# Approximate values from a learned model for real and hypothetical materials (not first-principles results)

At the ML-r2SCAN+U level, SrMn2Si2O7(110) surface (C2/c, no. 15) shows a surface energy of 0.89 J/m2.